Properties predicted by machine learning (not simulated directly):

When BaTm2ZnO5 in Pnma is calculated with ML-r²SCAN (remark: without LO-TO splitting), the highest-frequency Γ mode without LO–TO splitting is 621 cm-1.
We ran ML-r²SCAN on a (100)-oriented LiCaPtSb surface in F-43m and found that its surface energy σ is 0.70 J/m^2.
When Te72Se28 glass is calculated with ML-r2SCAN+D3 (remark: a learned potential made the glass), the formation energy E_f is 0.10 eV per atom.
We ran ML-r2SCAN+rVV10 with HSE06 band edges on 1L-BiOCl supported on ZrC(100) (remark: this method failed a lab check) and found that its ΦBn is -0.35 eV.
When a (401)-oriented BaYAlTiO6 surface in Cm is calculated with ML-r²SCAN, the surface energy σ is 1.25 J/m^2.
When the point defect Ca_{Y} in yttria in Pnma is calculated with ML-r2SCAN with HSE06 band edges (remark: further charges may be stable), the (0/-) charge transition level above the VBM is 0.76 eV.
We ran ML-r2SCAN+rVV10 on bcc Ta(100)/cubic ScPtSb(100) (remark: this method failed a lab check) and found that its W_sep is 2.94 J/m^2.
When a (112)-oriented ScLu3Ta4O16 surface in P-4m2 is calculated with ML-r²SCAN, the E_vac − E_VBM is 7.06 eV.
We ran ML-r²SCAN on SrCu3Ge2 in P63/mmc and found that its K0 is 79 GPa.
When a β-Al1.25In0.5Ga0.25O3/β-Al0.5Ga1.5O3 heterostructure on a (001) β-Al0.5In0.25Ga1.25O3 substrate is calculated with an ML model of a dielectric-dependent hybrid with spin–orbit coupling (remark: this method failed a lab check), the valence band offset ΔEv (positive if lower in β-Al0.5Ga1.5O3) is -0.15 eV.
We ran ML-r²SCAN on Pd4CuSn in P6/mmm and found that its estimated E_gap is 0.00 eV.
We ran ML-r2SCAN with hybrid band edges on In0.6B0.4O1.5 on a GaN substrate (remark: a learned potential made the glass; this method failed a lab check) and found that its conduction-band offset ΔEc (In0.6B0.4O1.5 relative to GaN) is -0.32 eV.